Calculated results with some random noise added

ferroelectric orthorhombic HfO2, nearest-neighbor pair of a Ti atom occupying a Hf site and substitutional Mg on the Hf sublattice by approximate HSE06 -> reaction energy gain for Mg_Hf(-2) + Ti_Hf(0) → Mg_Hf–Ti_Hf(-2) 0.39 eV
wurtzite GaN, Fe_Ga-Ge_Ga pair by approximate HSE06 -> thermodynamic +1/0 level above the valence band 1.84 eV
rutile GeO2, N on O's site next to a vacancy of O by approximate HSE06 -> defect-pair binding energy for N_O(-1) + v_O(+2) → N_O–v_O(+1) 1.24 eV
β-Ga2O3, 1NN complex of a vacancy on the Ga sublattice with a single F atom replacing O by approximate HSE06 -> ε(0/-1) referenced to the valence band edge 1.19 eV
baddeleyite (ZrO2), complex of a Sc_Zr substitution and substitutional Ta on the Zr sublattice by approximate HSE06 -> neutral complex dissociation energy 4.66 eV
Al2O3 in R-3c, migration of interstitial Cr, corundum, charge +3, unpaired electrons: 3 by approximate r2SCAN (remark: 1 of the search's elastic bands or relaxations gave no result, which could hide a lower path) -> rate-limiting migration barrier (along [0 0 1]) 3.35 eV
4H-SiC, B at a Si site next to substitutional Sc on the Si sublattice by approximate HSE06 -> charge-neutral pair binding energy 1.34 eV
rock-salt MgO, first-neighbour pair formed by the Al_Mg substitutional defect and one N atom in place of a host O atom by approximate HSE06 -> binding energy (attraction positive) for Al_Mg(+1) + N_O(-1) → Al_Mg–N_O(0) 0.24 eV
hexagonal La2O3 in P-3m1, interstitial H next to interstitial H by approximate HSE06 -> Fermi-level-dependent binding energy at the conduction band's bottom -0.07 eV
zinc-blende ZnS, Na on Zn's site next to interstitial H by approximate HSE06 -> binding energy for E_F pinned at mid-gap 1.11 eV
TiO2, interstitial Au atoms with charge +1, rutile by approximate r2SCAN -> migration barrier (along [0 0 1]) 0.73 eV
hafnon (HfSiO4), Y on the Hf sublattice next to the La-on-Hf substitution by approximate HSE06 -> location of ε(0/-1) above the valence band edge 0.54 eV
cuprite Cu2O, chlorine substituting for oxygen next to substitutional zinc on the copper sublattice by approximate HSE06 (remark: the host may rearrange around Cl_O–Zn_Cu(-1); the host may rearrange around Cl_O(-1)) -> fixed-charge binding energy (q = -1) 0.79 eV
diamond cubic Si in Fd-3m, nearest-neighbor pair of interstitial O and N on the Si site by approximate HSE06 -> Fermi-level-dependent binding energy at mid-gap 0.88 eV
diamond-cubic Ge, vacancy left by a missing Ge atom as a nearest neighbour of a vacancy left by a missing Ge atom by approximate HSE06 -> energy released by the reaction v_Ge(-2) + v_Ge(-2) → v_Ge–v_Ge(-4) 1.24 eV
C-type Y2O3, one Si atom in place of a host Y atom and a single H interstitial side by side by approximate HSE06 (remark: Si_Y–H_i(-2) has rearranged away from the named sites) -> binding energy (positive if they attract) (Si_Y(-1) + H_i(-1) → Si_Y–H_i(-2)) -0.4 eV
β-Si3N4, Al on Si's site by approximate HSE06 -> thermodynamic 0/-1 level above the valence band 0.67 eV
BN, C atom at an interstitial site, q = 0, hexagonal, unpaired electrons: 2 by approximate r2SCAN -> diffusion barrier (within the (0 0 1) plane) 0.43 eV
bulk 2H-MoS2, vacancy of Mo next to a vacancy of S by approximate HSE06 (remark: a lower state of v_Mo–v_S(-1) may be missing) -> ε(-1/-2) measured down from the conduction band edge 0.79 eV
HfZrO4 in Pc, Pd migration by the interstitial mechanism, ordered ferroelectric, charge +2 by approximate r2SCAN -> migration energy (along [1 0 0]) 1.94 eV
alpha-quartz SiO2 in P3221, S at a site normally held by O with S substituting for O as its nearest neighbour by approximate HSE06 -> complex binding energy, S_O(0) + S_O(+1) → S_O–S_O(+1) 0.69 eV
Y3Al5O12, +3 state of Cr atom at an interstitial site, garnet, unpaired electrons: 3 by approximate HSE06 -> energy barrier for diffusion (excluding formation) (in all three dimensions) 1.49 eV
bulk 2H-WS2, Nb_W-V_S complex by approximate HSE06 -> pair binding energy for a Fermi level at mid-gap 0.29 eV
bixbyite In2O3 in Ia-3, F on the O site next to interstitial F by approximate HSE06 -> +1/0 ionization level above the VBM 0.36 eV